ML estimates for materials that may not exist (not first-principles results).

compound & space group & method & calculated density [g/cm3] \\
\hline
PbAs$_{2}$O$_{7}$ & P2$_{1}$, No. 4 & ML-r2SCAN meta-GGA & 5.09 \\
F3Co4Zn7 & C2/m & ML-r2SCAN meta-GGA & 6.95 \\
ZrTiPt$_{2}$O$_{10}$ (zirconium titanium platinum oxide) & P$\bar{1}$, No. 2 & ML-r²SCAN+rVV10 & 6.78 \\
HfTi$_{2}$Co$_{3}$F$_{18}$ (hafnium titanium cobalt fluoride) & P1, No. 1 & ML-r²SCAN+U+rVV10 & 4.12 \\
intermetallic V$_{4}$TaRu & P4/mmm, No. 123 & ML-r2SCAN meta-GGA & 9.6 \\
CaIn2Cl4 & C2/m & ML-r²SCAN+rVV10 & 3.27 \\
Ni3Ga2O8 & C2/m & ML-r²SCAN+U & 5.79 \\
Rh$_{2}$ICrF$_{6}$ & P2$_{1}$/c, No. 14 & ML-r2SCAN meta-GGA & 5.34 \\
Er$_{8}$Mn$_{7}$Te$_{24}$ (erbium manganese telluride) & P$\bar{1}$, No. 2 & ML-r²SCAN+U & 6.88 \\
Ca$_{3}$Hf$_{2}$O$_{7}$ (calcium hafnium oxide) & P$\bar{4}$2$_{1}$m, No. 113 & ML-r2SCAN meta-GGA & 6.00 \\
La$_{2}$ZrTl$_{2}$InCuSe$_{8}$ & P$\bar{1}$, No. 2 & ML-r²SCAN+rVV10 & 6.34 \\
intermetallic Sc$_{2}$RuIn & Fm$\bar{3}$m, No. 225 & ML-r2SCAN meta-GGA & 6.75 \\
Mo$_{2}$Al$_{21}$B$_{6}$ (molybdenum aluminum boride) & Fm$\bar{3}$m, No. 225 & ML-r2SCAN meta-GGA & 3.46 \\
intermetallic Y$_{2}$Zr$_{3}$Ga$_{4}$ & P2$_{1}$/c, No. 14 & ML-r2SCAN meta-GGA & 6.25 \\
K$_{2}$Tl$_{4}$O$_{7}$ (potassium thallium oxide) & P$\bar{3}$1m, No. 162 & ML-r²SCAN+rVV10 & 8.06 \\
intermetallic ZrPt$_{6}$Cu$_{2}$ & P$\bar{3}$m1, No. 164 & ML-r2SCAN meta-GGA & 17.0 \\
MgCo$_{6}$Ge$_{2}$Si$_{4}$ & P6/mmm, No. 191 & ML-DFT (PBEsol) & 6.71 \\
intermetallic Nb$_{3}$Co$_{2}$Au$_{3}$ & P4mm, No. 99 & ML-r2SCAN meta-GGA & 12.7 \\
BiAg$_{2}$ScS$_{4}$ (bismuth silver scandium sulfide) & P2/m, No. 10 & ML-r2SCAN meta-GGA & 5.97 \\
Cu2SiO4 & P213 & ML-r2SCAN meta-GGA & 4.60 \\
La$_{2}$Cu$_{2}$O$_{5}$ (lanthanum copper oxide) & P$\bar{1}$, No. 2 & ML-r²SCANh & 6.66 \\
CsYH$_{4}$ (cesium yttrium hydride) & R$\bar{3}$m, No. 166 & ML-r2SCAN meta-GGA & 3.44 \\
HoSeS & Cmc21 & ML-r2SCAN meta-GGA & 6.81 \\
La3Ge2Pd7 & R-3m & ML-r2SCAN meta-GGA & 9.3 \\